# Values estimated by a neural network for materials that may not exist (not first-principles results)

ML-r2SCAN meta-GGA gives Rh2O2S in P-3m1 (at 300 kelvin) a κL of 37 W/m·K.
ML-r2SCAN meta-GGA predicts that AlAgTeO6 in P-31c (at 300 kelvin) has a κL of 13.0 W/m·K.
ML-r2SCAN meta-GGA predicts that RbIO in I4/mmm (at 300 kelvin) has a κL of 1.14 W/m·K.
ML-r2SCAN+rVV10 predicts that MnBa2As2 in Ibam (at 300 kelvin) has a κL of 1.91 W/m·K.
ML-r2SCAN+rVV10 predicts that GdAgSe2 in Pccn (at 300 kelvin) has a κL of 0.99 W/m·K.
ML-r2SCAN meta-GGA gives HCo4GaS8 in Amm2 (at 300 kelvin) a κL of 9.1 W/m·K.
ML-r2SCAN meta-GGA predicts that Ca3(BO3)2 in C2/c (at 300 K) has a κL of 2.43 W/m·K.
ML-r2SCAN+rVV10 gives SnBiBSe4 in P21 (at 300 kelvin) a κL of 0.70 W/m·K.
ML-r2SCAN meta-GGA predicts that BiSr2Na3O6 in Pban (at 300 kelvin) has a κL of 2.36 W/m·K.
ML-r2SCAN meta-GGA predicts that HgMgC3S4 in P-1 (at 300 kelvin) has a κL of 0.99 W/m·K.
ML-r2SCAN meta-GGA gives PdCd2As4 in Pnma (at 300 kelvin) a κL of 1.90 W/m·K.
ML-r2SCAN+rVV10 predicts that Cu2BiSbS4 in Pmc21 (at 300 kelvin) has a κL of 1.49 W/m·K.
ML-r2SCAN+rVV10 gives InCl3 in C2/m (at 300 K) a κL of 2.27 W/m·K.
ML-r2SCAN+U predicts that Mn4Tm3Rb7O15 in R3m (at 300 kelvin) has a κL of 1.82 W/m·K.
ML-r2SCAN+U predicts that TiPb2O6 in C2/c (at 300 kelvin) has a κL of 2.94 W/m·K.
ML-r2SCAN meta-GGA gives SnSr3I2 in Cmcm (at 300 kelvin) a κL of 0.67 W/m·K.